## Zr–Al–Co metallic glass (48 at.% Zr, 30 at.% Al and 22 at.% Co)
ML-r2SCAN results
remark: a learned potential made the glass
density: 5.97 g/cm3